Within ML-r²SCAN+rVV10, the interface between Ga (010) and Sr-terminated SrHfO3 (101) (remark: this method failed a lab check) is found to have a θc of 98 degrees.

Within ML-r²SCAN+rVV10 shifted to the HSE06 gap, Li2KAlP2 (C2/c) is found to have a theoretical maximum power conversion efficiency of a 0.5 μm thick solar cell from direct absorption of 6.0 %.

Cu4In2Mg3 (No. 12) was studied in ML-r2SCAN meta-GGA, where its ⟨ε2^inter⟩ (800–2500 nm) equals 36.7.

MnO4Zr (No. 13) was studied in ML-r²SCAN with independent particles and HSE06's gap, where its Abbe number (νd) equals 15.9.

Mg14NiSc (No. 123) was studied in ML-r2SCAN meta-GGA, where its percentage of solar radiation absorbed by an opaque slab equals 19.1 %.

Within ML-r2SCAN meta-GGA, Ag7Mn6Rh16 (No. 225) is found to have a 700–1350 nm absorption cross section per volume of a sphere in water in the small-particle limit of 3.07 μm²/μm³.

Within ML-r2SCAN meta-GGA, Co2La9Rh (No. 123) is found to have a D(EF) of 1.01 per eV per atom.

Within ML-r²SCAN+rVV10, Bi4S3Se3 (No. 160) (T/K = 300) is found to have an ω at 90% κph accumulation of 86 cm⁻¹.

La3RuSr (No. 47) was studied in ML-r2SCAN meta-GGA, where its rms Fermi velocity ⟨v_F²⟩^(1/2) equals 2.96 ×10⁵ m/s.

Within ML-r2SCAN meta-GGA, LaY2Ga3Sn3Rh6 (P4/nmm) is found to have an interband ε2 at 1.5 eV of 20.2.

Mn2Ru3W (No. 123) was studied in ML-r2SCAN meta-GGA, where its atomic volume equals 13.9 Å³/atom.

Within ML-r2SCAN meta-GGA, As2InIr4NaP2 (No. 3) is found to have an interband ε2 at 1 eV of 13.2.